Estimated by a model fitted to DFT

Calculations on In on the Hf site adjacent to a Hf-on-O antisite defect (InHf–HfO) in monoclinic hafnium oxide with ML-estimated HSE yield a pair binding energy (Hf_O⁰ + In_Hf⁻ -> (Hf_O–In_Hf)⁻, > 0 is attractive) of 0.97 eV. Calculations on Li on the C site adjacent to Be on the Si site (LiC–BeSi) in 4H-silicon carbide (P63mc) with surrogate HSE (remark: shallow levels aren't counted) yield a (+/0) donor level above the valence band of 0.81 eV.